Machine-learning estimates for known or invented materials (not simulated directly):

We ran ML-r²SCAN on tetragonal Mo5Cr4 [I4/mmm, tetragonal] and found that its plasma frequency is 4.20 eV.
When orthorhombic MgCoAl4 [Cmcm, orthorhombic] is calculated with ML-r²SCAN, the plasma frequency is 5.08 eV.
When orthorhombic HfNiB4 [Pbam, orthorhombic] is calculated with ML-r²SCAN, the plasma frequency is 3.39 eV.
We ran ML-r²SCAN on hexagonal LaInNi8B2 [P6/mmm, hexagonal] and found that its plasma frequency is 3.13 eV.
We ran ML-r²SCAN on rhombohedral ZrNb7 [R-3m, rhombohedral] and found that its plasma frequency is 6.72 eV.
When TiRhCu [P63/mmc] is calculated with ML-r²SCAN, the plasma frequency is 3.71 eV.
When trigonal LaThC [P3m1, trigonal] is calculated with ML-r²SCAN+rVV10, the plasma frequency is 3.29 eV.
When tetragonal Y2RuIr3Si4 [P-4m2, tetragonal] is calculated with ML-r²SCAN, the plasma frequency is 4.21 eV.
We ran ML-r²SCAN on tetragonal YScMg2B2 [P-4m2, tetragonal] and found that its plasma frequency is 3.73 eV.
When cubic Tm4Rh7Mg6 [Im-3m, cubic] is calculated with ML-r²SCAN, the plasma frequency is 3.36 eV.
We ran ML-r²SCAN on hexagonal BaMg3Sb3 [P6_3/mmc, hexagonal] and found that its plasma frequency is 2.13 eV.
When orthorhombic Y6Co2Hg [Immm, orthorhombic] is calculated with ML-r²SCAN, the plasma frequency is 1.43 eV.
When hexagonal NaSc3S4 [P6_3mc, hexagonal] is calculated with ML-r²SCAN+rVV10, the plasma frequency is 2.81 eV.
We ran ML-r²SCAN on NdCuGe [P4/nmm] and found that its plasma frequency is 2.59 eV.
We ran ML-r²SCAN on orthorhombic Nb12MoCr3 [Pmmm, orthorhombic] and found that its plasma frequency is 3.80 eV.
When BaEr4Y3Se8 [R-3m] is calculated with ML-r²SCAN+rVV10, the plasma frequency is 4.82 eV.